{"formula": "2L-Sr3Si2O5(OH)4", "xc": "ML-r²SCAN+rVV10", "remark": "this method failed a lab check", "energy per unit area required to separate the layers [J m-2]": 0.44}
{"formula": "Y2ScC2", "sg": "C2/m", "xc": "ML-r²SCAN", "average linear thermal expansion coefficient at 300 K [×10⁻⁶ K⁻¹]": 7}
{"formula": "amorphous SiTeSe (atomic ratio Si:Te:Se = 12:29:59)", "xc": "ML-r²SCAN", "remark": "a learned potential made the glass", "static relative permittivity εr": 14}
{"formula": "2L-V3RuSe8", "xc": "ML-r²SCAN+rVV10", "remark": "this method failed a lab check", "energy per unit area required to separate the layers [J m-2]": 0.37}
{"formula": "amorphous Si–B–Y–La–O–N (16.5 at.% Si, 9.7 at.% B, 8 at.% Y, 8 at.% La, 30 at.% O and 27.7 at.% N)", "xc": "ML-r²SCAN", "remark": "a learned potential made the glass", "static relative permittivity εr": 14}
{"formula": "amorphous La–Y–Si–O (22.2 at.% La, 11.3 at.% Y, 5.4 at.% Si and 61.1 at.% O)", "xc": "ML-r²SCAN", "remark": "a learned potential made the glass", "estimated Eg (with band tails) [eV]": 4.0}
{"formula": "Hf2Cu3SiF18", "sg": "P1", "xc": "ML-r²SCAN", "hole effective mass mp* [m₀]": 30}
{"formula": "bilayer CuBiP2Se6 (space group 148)", "xc": "ML-r²SCAN+rVV10", "remark": "this method failed a lab check", "energy per unit area required to separate the layers [J m-2]": 0.27}
{"formula": "BaMg4Si3", "sg": "P4/mmm", "case": "(112) surface", "xc": "ML-r²SCAN", "E_vac − EF [eV]": 3.7}
{"formula": "Sr2(CN2)ICl", "sg": "Cm", "case": "(221) surface", "xc": "ML-r²SCAN", "IP [eV]": 5.6}
{"formula": "Zr5Ta15Ni4", "sg": "C2/m", "xc": "ML-r²SCAN", "estimated E_gap [eV]": 0.0}
{"formula": "In0.375Ga0.625As0.6875Sb0.3125/InAs on InAs(001)", "xc": "ML-HSE06 + SOC", "remark": "this method failed a lab check", "band offset VBM(In0.375Ga0.625As0.6875Sb0.3125) − VBM(InAs) [eV]": 0.4}
{"formula": "K4RbAgAs2O8", "sg": "I-42m", "xc": "ML-r²SCAN", "bulk modulus B0 [GPa]": 42}
{"formula": "TaWReBe", "sg": "F-43m", "xc": "ML-r²SCAN", "E_form [eV/atom]": 0.0}
{"formula": "single-layer SnO contacted by RuAl(110)", "xc": "ML-r²SCAN+rVV10 with HSE06 band edges", "remark": "this method failed a lab check", "ΦBn [eV]": 1.9}
{"formula": "Hf5Ni12Mo3Pd4", "sg": "Pm", "case": "(120) surface", "xc": "ML-r²SCAN", "E_vac − EF [eV]": 4.5}